Estimates, from a fitted model

For each compound: ML-estimated heat conductivity [W/(m K)]; ML-estimated Youngs modulus [GPa]; ML-estimated volume per atom [Å³]
Ta2ZnSe6 (No. 12) = 2.37, 49, 23.1
BaIn2SiSe6 = 0.54, 45, 27.9
Pb(FeSe)2 = 2.77, 56, 20.2
KLiAgBiTe3 = 0.387, 28, 30.9
FePF6 = 1.60, 29, 13.58
Ca5S2N6 = 4.15, 100, 16.47
CrSnO3 = 4.08, 150, 12.05
ScPNi (F-43m) = 7.6, 230, 14.18
CsMgF3 = 2.28, 65, 16.58
SrTiF6 = 2.02, 69, 13.67
Zn6SO5 = 10.9, 110, 13.22
BiClS0.02O0.98 = 1.07, 70, 18.70
NaDyTi2O6 = 1.95, 240, 11.33
La2Cd3Sb4O12 = 1.26, 69, 16.26
NaBi0.1Sb0.9Te2 (No. 166) = 0.61, 38, 31.4
Hf2Ga2O7 = 3.30, 270, 11.09
TiCo0.25Se0.02S1.98 = 1.56, 110, 17.46
Zn0.95Be0.05Te = 6.9, 63, 27.7
AlSiTe3 = 1.24, 40, 29.3
EuSe3 = 2.49, 52, 25.4
Tl2S3 = 0.74, 26, 25.8
Al(SeO4)F = 4.56, 120, 11.95
KAsS2 = 1.51, 20, 27.6
VPH3CO7 = 2.51, 68, 10.30
SnS3 = 2.78, 46, 22.6
NaCaP (P-62m) = 3.30, 75, 23.2
Hg0.8Cd0.2S = 0.88, 43, 25.1
ZrNiGe = 6.7, 220, 15.57
SnPbSe2 (No. 62) = 0.63, 48, 27.4
NaLaSeO = 2.93, 74, 21.5
Tl2AgF3 = 0.52, 30, 19.14
Hf1.2Er4.8CoBi2 = 3.06, 90, 25.1